Surrogate-model predictions

Formula & Method & Remark & Ideal work of separation [J m-2] \\
\hline
body-centered cubic V(111)/trigonal CaMg$_{2}$As$_{2}$(0001) junction & estimated r2SCAN+rVV10 & this method failed a lab check: work of separation & 2.47 \\
K(110) on top of Sr-terminated SrSnO$_{3}$(010) & estimated r2SCAN+rVV10 & this method failed a lab check: a work of adhesion's change between two substrates & 0.54 \\
tetragonal Mn$_{3}$Ga(001)/cubic LiZn(100) junction & estimated r2SCAN+rVV10 & - & 2.21 \\
CaO2H2(0001)/K2PtCl6(111) interface & estimated r2SCAN+rVV10 & - & 0.39 \\
tetragonal Ba$_{2}$OTe(001)/sillenite-type Bi$_{12}$SiO$_{20}$(100) junction & estimated r2SCAN+rVV10 & - & 0.62 \\
CsCl-type PrMg(111)/palmierite-type Sr$_{3}$V$_{2}$O$_{8}$(0001) junction & estimated r2SCAN+rVV10 & this method failed a lab check: work of separation & 1.58 \\
cubic TbHg(111)/cubic LaNi$_{2}$(111) junction & estimated r2SCAN+rVV10 & - & 3.04 \\
Pd(111) on top of LaInO$_{3}$(010) & estimated r2SCAN+rVV10 & this method failed a lab check: a work of adhesion's change between two substrates & 1.96 \\
CuAu(101) on top of V-terminated SrVO$_{3}$(001) & estimated r2SCAN+rVV10 & this method has passed no lab check, and failed one on pairs that react & 1.16 \\
P63/mmc Co(0001) on R-3c CaCO3(0001) & estimated r2SCAN+rVV10 & this method failed a lab check: work of separation & 0.8 \\
tetragonal AgAlS$_{2}$(110)/orthorhombic InOF(100) junction & estimated r2SCAN+rVV10 & - & 2.02 \\
Ga(010) on top of ZnWO$_{4}$(010) & estimated r2SCAN+rVV10 & this method failed a lab check: a work of adhesion's change between two substrates & 0.54 \\
Pm-3m YPt3(100) on I-42m Cu2CdSnTe4(001) & estimated r2SCAN+rVV10 & this method failed a lab check: work of separation & 2.12 \\
WC-type ZrTe(10-10)/cubic GaSb(110) junction & estimated r2SCAN+rVV10 & this method failed a lab check: work of separation & 0.25 \\
tetragonal ZrH$_{2}$(101)/hexagonal Nd$_{2}$O$_{3}$(01-11) junction & estimated r2SCAN+rVV10 & this method failed a lab check: work of separation & 1.24 \\
cubic BaMoO$_{3}$(110)/rhombohedral Zr$_{3}$O(0001) junction & estimated r2SCAN+rVV10 & - & 3.24 \\